{"compound": "cubic ordered Mg0.5Hg0.5In2Se4", "space_group": "F-43m", "method": "ML-r2SCAN+rVV10", "modulus of rigidity [GPa]": 18.5}
{"compound": "La7SbSe5", "space_group": "Cmmm", "method": "ML-HSE06 hybrid DFT", "estimated band gap Eg [eV]": 0.00}
{"compound": "amorphous Ag94La6 oxynitride with 25% N", "method": "ML-r2SCAN+rVV10", "remark": "a learned potential made the glass", "E_form [eV per atom]": -0.39}
{"compound": "Ag3Zn13", "space_group": "Amm2", "method": "ML-r2SCAN meta-GGA", "plasma frequency [eV]": 7.86}
{"compound": "orthorhombic Be20C7N4", "space_group": "Pna21", "method": "ML-r2SCAN meta-GGA", "remark": "without LO-TO splitting", "highest phonon wavenumber at q = 0 (without LO–TO splitting) [cm⁻¹]": 1055}
{"compound": "ZnCO3", "space_group": "R-3c", "system": "interstitial F, in the growth that favours it most", "method": "ML-r2SCAN with HSE06 band edges", "remark": "further charges may be stable", "E_form (EF at midgap) [eV]": 2.40}
{"compound": "rhombohedral La3Co7Ni2(0001) surface", "space_group": "R-3m", "method": "an ML model of the study of adsorption in HSE06+D4 (starting from r2SCAN's structures)", "adsorption energy ΔE_H calculated with HSE06+D4 [eV]": -0.84}
{"compound": "amorphous Se18S82", "method": "ML-HSE06 hybrid DFT", "remark": "a learned potential made the glass", "estimated Eg (without band tails) [eV]": 3.11}
{"compound": "Li3ZrO3N", "space_group": "P4/mmm", "method": "ML-r2SCAN meta-GGA", "modulus of rigidity [GPa]": 88}
{"compound": "monoclinic C6H7NO3(10-1) surface", "space_group": "P21/m", "method": "ML-r2SCAN+rVV10", "specific surface energy [J/m^2]": 0.17}
{"compound": "cubic ReRuGe2", "space_group": "Fm-3m", "method": "ML-DFT (PBEsol)", "modulus of rigidity [GPa]": 62}
{"compound": "tetragonal Y11Si10", "space_group": "I4/mmm", "method": "ML-r2SCAN meta-GGA", "plasma frequency [eV]": 1.56}